{"compound": "amorphous silicon titanium oxynitride (Ti/(Si+Ti) = 0.24, N/(N+O) = 0.2)", "method": "ML-r²SCAN", "remark": "a learned potential made the glass", "ΔE_f [eV/atom]": -2.50}
{"compound": "amorphous Ge26As14S60", "method": "ML-r2SCAN+D3", "remark": "a learned potential made the glass", "ΔE_f [eV/atom]": -0.20}
{"compound": "amorphous silicon yttrium oxynitride (Y/(Si+Y) = 0.45, N/(N+O) = 0.4)", "method": "ML-r²SCAN", "remark": "a learned potential made the glass", "ΔE_f [eV/atom]": -2.54}
{"compound": "glassy GeSiSbSeS (atomic ratio Ge:Si:Sb:Se:S = 7:11:46:6:30)", "method": "ML-r2SCAN+D3", "remark": "a learned potential made the glass", "ΔE_f [eV/atom]": -0.17}
{"compound": "amorphous Mg39Al35Si26 oxide", "method": "ML-r²SCAN", "remark": "a learned potential made the glass", "ΔE_f [eV/atom]": -2.99}
{"compound": "amorphous Ge0.5Se0.41Sb0.05S0.04", "method": "ML-r2SCAN+D3", "remark": "a learned potential made the glass", "ΔE_f [eV/atom]": -0.09}
{"compound": "amorphous Zn0.56Mg0.35Ti0.09O1.09", "method": "ML-r²SCAN", "remark": "a learned potential made the glass", "ΔE_f [eV/atom]": -2.19}
{"compound": "amorphous Ge0.45Te0.29Si0.13Se0.13", "method": "ML-r2SCAN+D3", "remark": "a learned potential made the glass", "ΔE_f [eV/atom]": 0.02}
{"compound": "amorphous Si0.51Y0.31Al0.18O1.75", "method": "ML-r²SCAN", "remark": "a learned potential made the glass", "ΔE_f [eV/atom]": -3.23}
{"compound": "amorphous lanthanum germanium yttrium oxynitride (Ge/(La+Ge+Y) = 0.42, Y/(La+Ge+Y) = 0.07, N/(N+O) = 0.21)", "method": "ML-r²SCAN", "remark": "a learned potential made the glass", "ΔE_f [eV/atom]": -2.63}
{"compound": "amorphous Si47Ti44Y9 oxynitride with 33% N", "method": "ML-r²SCAN", "remark": "a learned potential made the glass", "ΔE_f [eV/atom]": -2.36}
{"compound": "amorphous Si38La32Al30 oxynitride with 34% N", "method": "ML-r²SCAN", "remark": "a learned potential made the glass", "ΔE_f [eV/atom]": -2.58}
{"compound": "amorphous Si0.61Sr0.39O1.61", "method": "ML-r²SCAN", "remark": "a learned potential made the glass", "ΔE_f [eV/atom]": -3.10}
{"compound": "amorphous Sb74Zr26 oxide", "method": "ML-r²SCAN", "remark": "a learned potential made the glass", "ΔE_f [eV/atom]": -2.09}
{"compound": "amorphous Te0.63Ge0.29Se0.08", "method": "ML-r2SCAN+D3", "remark": "a learned potential made the glass", "ΔE_f [eV/atom]": 0.04}
{"compound": "amorphous Si0.61Sc0.39O1.8", "method": "ML-r²SCAN", "remark": "a learned potential made the glass", "ΔE_f [eV/atom]": -3.18}
{"compound": "amorphous Si35As5Se40Te20", "method": "ML-r2SCAN+D3", "remark": "a learned potential made the glass", "ΔE_f [eV/atom]": -0.22}
{"compound": "amorphous S0.35Ga0.34As0.27Sb0.04", "method": "ML-r2SCAN+D3", "remark": "a learned potential made the glass", "ΔE_f [eV/atom]": -0.40}
{"compound": "amorphous Si0.53Se0.31S0.11Ge0.05", "method": "ML-r2SCAN+D3", "remark": "a learned potential made the glass", "ΔE_f [eV/atom]": -0.27}
{"compound": "amorphous silicon scandium oxynitride (Sc/(Si+Sc) = 0.19, N/(N+O) = 0.3)", "method": "ML-r²SCAN", "remark": "a learned potential made the glass", "ΔE_f [eV/atom]": -2.41}
{"compound": "amorphous Si59Al35Sr6 oxide", "method": "ML-r²SCAN", "remark": "a learned potential made the glass", "ΔE_f [eV/atom]": -3.01}
{"compound": "amorphous Ta0.43Si0.31Y0.14Ti0.12O2.15", "method": "ML-r²SCAN", "remark": "a learned potential made the glass", "ΔE_f [eV/atom]": -3.05}
{"compound": "amorphous As0.79Ni0.15Ge0.06", "method": "ML-r2SCAN+D3", "remark": "a learned potential made the glass", "ΔE_f [eV/atom]": -0.32}
{"compound": "amorphous Ge16Se54Te30", "method": "ML-r2SCAN+D3", "remark": "a learned potential made the glass", "ΔE_f [eV/atom]": -0.03}
{"compound": "amorphous Ga16Sb14Te70", "method": "ML-r2SCAN+D3", "remark": "a learned potential made the glass", "ΔE_f [eV/atom]": -0.09}
{"compound": "amorphous Ta0.36Si0.3Al0.24Y0.1O2.01", "method": "ML-r²SCAN", "remark": "a learned potential made the glass", "ΔE_f [eV/atom]": -3.06}
{"compound": "amorphous As51Ti42Al7 oxide", "method": "ML-r²SCAN", "remark": "a learned potential made the glass", "ΔE_f [eV/atom]": -2.41}
{"compound": "amorphous silicon magnesium oxynitride (Mg/(Si+Mg) = 0.44, N/(N+O) = 0.21)", "method": "ML-r²SCAN", "remark": "a learned potential made the glass", "ΔE_f [eV/atom]": -2.49}
{"compound": "amorphous Si18Se69S13", "method": "ML-r2SCAN+D3", "remark": "a learned potential made the glass", "ΔE_f [eV/atom]": -0.19}
{"compound": "amorphous Te-As (30 at.% As, balance Te)", "method": "ML-r2SCAN+D3", "remark": "a learned potential made the glass", "ΔE_f [eV/atom]": 0.12}
{"compound": "amorphous Sb67La25Ti8 oxide", "method": "ML-r²SCAN", "remark": "a learned potential made the glass", "ΔE_f [eV/atom]": -2.30}
{"compound": "amorphous Se0.57Ge0.26Sb0.17", "method": "ML-r2SCAN+D3", "remark": "a learned potential made the glass", "ΔE_f [eV/atom]": -0.16}